Estimates from a network trained on simulations for possibly hypothetical materials

Compound	Symmetry	System	Functional	Remark	Result
Hg3Hf5C5O3	R3m, no. 160	-	ML-DFT-r2SCAN	-	formation enthalpy -1.33 eV atom⁻¹
CaTiO3 (calcium titanium oxide)	Pnma, no. 62	interstitial H atom (H_i)	an ML model of the study of a defect (r2SCAN, against HSE06's band edges)	further charges may be stable	defect formation energy at mid-gap under the most favorable growth conditions 0.11 eV